ML-r2SCAN+rVV10 with HSE06 band edges gives Au(110) on BaMoO₄(001) (remark: this method failed a lab check) a barrier height ΦBp of 3.80 eV.

ML-r2SCAN+rVV10 with HSE06 band edges gives Pm-3m YPt3(111) on Fm-3m K2Te(110) (remark: this method failed a lab check) a barrier height ΦBp of 2.17 eV.